Rough figures, taken from calculations and perturbed at random.

Our approximate r2SCAN meta-GGA estimate of the energy to transfer the dopant from the GaAs interior to the interface for Sn in place of Al or Ga at the interface of AlAs on GaAs(001) (1.56×10¹⁴ per cm²) is -0.05 eV.
According to approximate r2SCAN meta-GGA, the energy to transfer the dopant from the Si0.5Ge0.5 interior to the interface for the Si0.5Ge0.5/Si(111) heterostructure with an interfacial Ge or Si atom replaced by Se (0.65·10¹⁴ at./cm²) (remark: the alloy is an ordered stand-in) equals about 0.02 eV.
The approximate r2SCAN meta-GGA data give the energy to transfer the dopant from the In0.25Ga0.75N interior to the interface for Se replacing N at the interface between In0.25Ga0.75N and the GaN(0001) substrate (0.95·10¹⁴ at./cm²) as -0.12 eV.
Density functional theory with approximate HSE06 hybrid DFT puts the energy to transfer the dopant from the In0.5Ga0.5As interior to the interface for C replacing As at the interface between In0.5Al0.5As and the In0.5Ga0.5As(001) substrate (1.44·10¹⁴ at./cm²) at -0.2 eV.
Approximate HSE06 hybrid DFT predicts the energy to transfer the dopant from the GaN interior to the interface for P replacing N at the interface between In0.25Ga0.75N and the GaN(0001) substrate (2.85·10¹⁴ at./cm²) to be about -0.3 eV.
Result for the Si0.5Ge0.5/Si(110) heterostructure with an interfacial Ge or Si atom replaced by Zn (1.19·10¹⁴ at./cm²) (remark: the alloy is an ordered stand-in), approximate HSE06 hybrid DFT level, impurity energy at the interface relative to the Si interior: -0.52 eV.
